Values estimated by a neural network for known or invented materials:

We ran ML-r2SCAN+rVV10 on monolayer Bi2Te3 on RhTe2 and found that its unrelaxed work of separation is 0.3 J/m².
We ran ML-r2SCAN+rVV10 on monolayer antimonene on Cu(100) and found that its unrelaxed work of separation is 1.2 J/m².
When monolayer HfS2 on Tl(0001) is calculated with ML-r2SCAN+rVV10, the unrelaxed work of separation is 0.6 J/m².
We ran ML-r2SCAN+rVV10 on monolayer WSSe (S side down) on a PtTe2 electrode and found that its unrelaxed work of separation is 0.3 J/m².
We ran ML-r2SCAN+rVV10 on monolayer arsenene on an Au (100) electrode and found that its unrelaxed work of separation is 1.0 J/m².
We ran ML-r2SCAN+rVV10 on monolayer GaS on a Nb (110) electrode and found that its unrelaxed work of separation is 4.6 J/m².
When monolayer MoSe2 on an Ir (100) electrode is calculated with ML-r2SCAN+rVV10, the unrelaxed work of separation is 1.5 J/m².
We ran ML-r2SCAN+rVV10 on monolayer BiOCl on Ta2Se and found that its unrelaxed work of separation is 0.3 J/m².
When monolayer SnSe on a CoSi2 (110) electrode is calculated with ML-r2SCAN+rVV10, the unrelaxed work of separation is 1.6 J/m².
When monolayer WSe2 on a CoSi2 (111) electrode is calculated with ML-r2SCAN+rVV10, the unrelaxed work of separation is 0.4 J/m².
We ran ML-r2SCAN+rVV10 on monolayer Sb2Te3 on a TiSe2 electrode and found that its unrelaxed work of separation is 0.3 J/m².
We ran ML-r2SCAN+rVV10 on monolayer BiOI on a Rh (111) electrode and found that its unrelaxed work of separation is 0.8 J/m².
We ran ML-r2SCAN+rVV10 on monolayer antimonene on Ru(0001) and found that its unrelaxed work of separation is 1.9 J/m².
We ran ML-r2SCAN+rVV10 on monolayer PtSe2 on a Rh (100) electrode and found that its unrelaxed work of separation is 1.9 J/m².
When monolayer BiOI on a Ta (110) electrode is calculated with ML-r2SCAN+rVV10, the unrelaxed work of separation is 0.8 J/m².
We ran ML-r2SCAN+rVV10 on monolayer WSSe (S side down) on a Rh (110) electrode and found that its unrelaxed work of separation is 1.6 J/m².